Machine-learning estimates, not calculations

Calculations on substitutional F on the O site paired with Sn substituting for Al at nearest-neighbour distance in sapphire (Al2O3) with estimated HSE06 yield a binding energy (positive if they attract) (Fermi level at the valence band's top) of -0.59 eV.